Machine-learning estimates, not calculations

crystal & method & remark & W$_{sep}$ [J/m²] \\
\hline
film of FeSn (0001) [P6/mmm] on WSe$_2$ (0001) [P6$_3$/mmc] & surrogate r2SCAN+rVV10 & this method failed a lab check: work of separation & 0.36 \\
P-3m1 Ni2In3(01-11) on Pbcn FeAl3Si2(001) & surrogate r2SCAN+rVV10 & - & 2.41 \\
P63/mmc Ti(0001) on P4/nmm AgLaOS(001) & surrogate r2SCAN+rVV10 & this method failed a lab check: work of separation & 2.53 \\
film of RbSmSe$_2$ (0001) [R$\bar{3}$m] on B (10$\bar{1}$1) [R$\bar{3}$m] & surrogate r2SCAN+rVV10 & - & 0.57 \\
Fm-3m Pt(111) on Cmcm CaPtO3(110) & surrogate r2SCAN+rVV10 & this method failed a lab check: work of separation & 2.5 \\
Fm-3m NdSe(100) on Pm-3m BaSnO3(110) & surrogate r2SCAN+rVV10 & this method failed a lab check: work of separation & 2.24 \\
film of W (110) [Im$\bar{3}$m] on HoHg (100) [Pm$\bar{3}$m] & surrogate r2SCAN+rVV10 & - & 3.41 \\
Pm-3m TmIn3(111) on R-3m CuAlO2(11-20) & surrogate r2SCAN+rVV10 & this method failed a lab check: work of separation & 1.29 \\
film of AgGaS$_2$ (101) [I$\bar{4}$2d] on BaSnO$_3$ (100) [Pm$\bar{3}$m] & surrogate r2SCAN+rVV10 & - & 1.13 \\
film of TaN (10$\bar{1}$1) [P$\bar{6}$2m] on Nb$_3$Ge (100) [Pm$\bar{3}$n] & surrogate r2SCAN+rVV10 & - & 3.84 \\
film of Nb$_4$AlC$_3$ (0001) [P6$_3$/mmc] on HfMo$_2$ (111) [Fd$\bar{3}$m] & surrogate r2SCAN+rVV10 & - & 5.71 \\
film of ZrMo$_2$ (110) [Fd$\bar{3}$m] on AgAlTe$_2$ (110) [I$\bar{4}$2d] & surrogate r2SCAN+rVV10 & this method failed a lab check: work of separation & 2.44 \\